README: all listed values are machine-learned estimates of what the stated method would give and should not be cited as calculations or measurements. Some random noise has been added.

For reference, the estimated r2SCAN segregation energy for an interface between W and Ge(111) containing the Co_i defect (remark: an idealized interface) is about -2.0 eV.
Here the interfacial dopant segregation energy for a single C interstitial at the junction of AgZn and Si(111) (remark: an idealized interface) is given by estimated r2SCAN as -1.9 eV.
The estimated r2SCAN solute segregation energy (energy with the dopant at its preferred interface site less that with it in the semiconductor) for substitutional Mg at the buried interface of IrO2-covered Si(001) (remark: an idealized interface) is about -2.6 eV.
The estimated r2SCAN result for the interfacial segregation energy of an interstitial Li atom at the buried interface of CaGe-covered Si(001) (remark: an idealized interface) is about -0.5 eV.
Q: What is the estimated r2SCAN segregation energy per atom (most stable interface position minus a position inside the semiconductor) for the Al interstitial at the interface of Ge(110) with an overlayer of La2Ni3 (remark: an idealized interface)? A: -3.29 eV.
According to estimated r2SCAN, the interfacial segregation energy for the Yb3Ge5/Si(111) interface with the W_i defect (remark: an idealized interface) equals -1.04 eV.
This section concerns the TaB (relaxed from COD 2310099)/SiGe(110) heterointerface hosting Se on the Si sublattice (remark: an idealized interface), whose minimum segregation energy (interface minus semiconductor interior, at the most favourable site) in estimated r2SCAN is -2.6 eV.
The estimated r2SCAN result for the segregation energy (best interface site versus semiconductor bulk, negative values favour pile-up) of the Zn interstitial at the buried interface of LaNi3-covered Si(111) (remark: an idealized interface) is -2.33 eV.
At the estimated r2SCAN level, the dopant segregation energy for the P_Si substitutional defect placed at the TaGe2-on-Si(001) interface (remark: an idealized interface) is -1.3 eV.
Based on estimated r2SCAN, the interfacial segregation energy for TiSi on Ge(111) with one Cr atom in an interstitial position at the interface (remark: an idealized interface) is estimated at -2.6 eV.
The predicted interfacial dopant segregation energy for the Ni2B/Si(111) heterointerface hosting substitutional Ga (remark: an idealized interface), using estimated r2SCAN, is -0.6 eV.
The estimated r2SCAN prediction for the interface segregation energy of amorphous Sn0.6Zn0.4O1.6 on Si(001) with Sn on the Si sublattice at the interface (remark: an idealized interface; a learned potential made the glass) is -0.2 eV.
If you need the interfacial dopant segregation energy for the S-on-Si substitution at the WSi2/SiGe(110) interface (remark: an idealized interface), estimated r2SCAN gives -2.69 eV.
Entry for Se substituting for Si where LaGe meets Si(001) (remark: an idealized interface): estimated r2SCAN segregation energy (negative when the best interface site is more stable than a site inside the semiconductor) = -3.7 eV.
Modelling one C atom in place of a host Ge atom at the boundary between Ge(110) and a film of ScSi (remark: an idealized interface) with estimated r2SCAN, one finds that the minimum segregation energy (interface minus semiconductor interior, at the most favourable site) is about -1.0 eV.
